{"formula": "monoclinic NiNb2Se4", "sg": "Cm", "xc": "ML-r²SCAN+U", "remark": "without LO-TO splitting", "maximum zone-center phonon frequency (no LO-TO splitting) [1/cm]": 304}
{"formula": "Cd2Ti3O8", "sg": "P31c", "xc": "ML-r²SCANh", "remark": "without LO-TO splitting", "maximum zone-center phonon frequency (no LO-TO splitting) [1/cm]": 764}
{"formula": "trigonal LaWAlO6", "sg": "P312", "xc": "ML-DFT (r2SCAN)", "remark": "without LO-TO splitting", "maximum zone-center phonon frequency (no LO-TO splitting) [1/cm]": 815}
{"formula": "Ti3V10O16", "sg": "P1", "xc": "ML-r²SCAN+U", "remark": "without LO-TO splitting", "maximum zone-center phonon frequency (no LO-TO splitting) [1/cm]": 611}
{"formula": "rhombohedral CrZn3P4", "sg": "R-3m", "xc": "ML-r²SCAN+rVV10", "remark": "without LO-TO splitting", "maximum zone-center phonon frequency (no LO-TO splitting) [1/cm]": 375}
{"formula": "orthorhombic Zr5Zn4", "sg": "Pnma", "xc": "ML-DFT (r2SCAN)", "remark": "without LO-TO splitting", "maximum zone-center phonon frequency (no LO-TO splitting) [1/cm]": 232}
{"formula": "Ca5FeZr6O18", "sg": "P-1", "xc": "ML-r²SCAN+U", "remark": "without LO-TO splitting", "maximum zone-center phonon frequency (no LO-TO splitting) [1/cm]": 716}
{"formula": "cubic LiZn3PN4", "sg": "P-43m", "xc": "ML-DFT (r2SCAN)", "remark": "without LO-TO splitting", "maximum zone-center phonon frequency (no LO-TO splitting) [1/cm]": 861}